Surrogate-model predictions

Formula; Symmetry; System; Functional; Migration barrier [eV]
ZrO₂; P2₁/c; Auᵢ migration, monoclinic, singly positive; estimated HSE; 2.27